# Learned estimates of DFT results (not first-principles results)

formula, space group, theory, estimated onset energy in excess of the band gap E_g [eV]
NbBaCsSe4, No. 11, ML-r2SCAN+rVV10 shifted to the HSE06 gap, 0.173
SnTiO2F4, No. 2, ML-r2SCAN+rVV10 shifted to the HSE06 gap, 0.149